Rough figures, taken from calculations and perturbed at random.

The approximate r²SCAN prediction for the segregation energy (from the interior of InP) of interfacial Ge occupying Al or In lattice sites in the In0.5Al0.5As/InP(001) heterostructure (0.72 × 10¹⁴ atoms per square centimeter) is -0.12 eV.
As for a complex of substitutional silicon on the aluminum site and a hydrogen interstitial defect in cubic aluminium arsenide, the binding energy (positive if they attract) (Fermi level at the valence band's top) with approximate HSE comes out at -0.31 eV.
For a system consisting of Al on Hf's site next to Si on Hf's site in HfZrO4 (Pc, an ordered alloy) (remark: the host may rearrange around Al_Hf–Si_Hf(+1)), the approximate HSE transition level below conduction band (+1/0) is 4.7 eV.
With the approximate r²SCAN functional, the metastable transition level above valence band (-2/-3) for a complex of substitutional phosphorus on the silicon site and a silicon-site vacancy in low quartz (silicon(IV) oxide) (remark: P_Si–v_Si(-3) may not be converged) works out to 4.7 eV.
Density functional theory with approximate HSE puts the transition level below conduction band (-1/-2) for B on C's site next to a vacancy of C in C (Fd-3m) at about 1.3 eV.
The entry for cubic Mo(110) on a monoclinic Ta2O5(110) substrate (remark: this method failed a lab check: a barrier's change between two metals on one substrate) records the approximate r2SCAN+rVV10 with HSE06 band edges hole barrier as about 4.0 eV.
With the approximate r²SCAN functional, the segregation energy (from the interior of Si0.5Ge0.5) for a substitutional C impurity (Ge or Si site) at the Si0.5Ge0.5-on-Si(111) interface (0.65 × 10¹⁴ atoms per square centimeter) (remark: the alloy is an ordered stand-in) works out to about -0.1 eV.
Question: For Si/Si0.59375Ge0.40625 on Si0.5Ge0.5(001), what is the hole barrier from the first layer into the second in approximate HSE06 + spin-orbit coupling? Answer: about -0.1 eV.
Approximate r2SCAN (VASP, relaxed) puts the shift of the electron barrier for As-doped a-Ti0.50(Si,Ge)0.50/Si0.5Ge0.5 contact sample 15 (dopant on Si site 1, plane 1, coordination: 3 Ge + 1 Si) at about -0.51 eV.
The partition energy (inside AlAs less inside GaAs) for Si in place of Al or Ga at the interface of AlAs on GaAs(001) (1.56×10¹⁴ per cm²), according to approximate HSE, is -0.02 eV.
If approximate HSE is used for a complex of substitutional barium on the hafnium site and substitutional magnesium on the hafnium site in baddeleyite-type hafnium(IV) oxide (remark: the host may rearrange around Ba_Hf–Mg_Hf(0); the host may rearrange around Ba_Hf(0)), the resulting binding energy (positive if they attract) (between neutral defects) is about 2.20 eV.
Note that the approximate r²SCAN energy relative to the main interface site (in place of Si, in the third atomic layer of Si) for a substitutional P impurity (Ge or Si site) at the Si0.5Ge0.5-on-Si(110) interface (1.19 × 10¹⁴ atoms per square centimeter) (remark: the alloy is an ordered stand-in) is about 0.04 eV.
[approximate r²SCAN] The migration barrier (in all three dimensions) for W migration by the interstitial mechanism in Ge (Fd-3m, diamond-cubic, charge 0) (remark: At the highest saddle the closed shell isn't the lowest electronic state; If the spin changes on the way, to 2 unpaired electrons, the barrier in r2SCAN in the smaller cell could be as low as 0.76 eV; If the spin changes on the way, to 4 unpaired electrons, the barrier in r2SCAN in the smaller cell could be as low as 0.84 eV) is about 1.64 eV.
